Estimates for ideal, clean interfaces

Crystal  Method  Remark  Work of separation [J/m²]
Pm-3m TbHg(111) on R-3m Ba3Nb2O8(0001)  estimated r2SCAN+rVV10  this method failed a lab check: work of separation  1.08
CoGa3(001)/MgCl2(0001)  estimated r2SCAN+rVV10  this method failed a lab check: work of separation  0.25
cubic GaN(111)A/ScCl3(0001)  estimated r2SCAN+rVV10  -  1.37
HfRu(110)/ErAs(100)  estimated r2SCAN+rVV10  -  2.33
P2/c Lu2WO6(001) on P-43m Cu3VS4(110)  estimated r2SCAN+rVV10  -  1.2
Ag(111)/Ir3Ge7(110)  estimated r2SCAN+rVV10  -  1.92
Ir(110)/Rh(100)  estimated r2SCAN+rVV10  -  5.19
I4/mmm XeF2(101) on I-4 ZnGa2Te4(100)  estimated r2SCAN+rVV10  -  0.15
CrB4(101)/BaMoO3(110)  estimated r2SCAN+rVV10  -  1.9
Ti3AlC(100)/RbErO2(0001)  estimated r2SCAN+rVV10  this method failed a lab check: work of separation  0.3
P63/mmc Cd(10-11) on P4/mmm SrNb4O6(001)  estimated r2SCAN+rVV10  -  0.93
WB2(10-12)/VB(010)  estimated r2SCAN+rVV10  -  5.33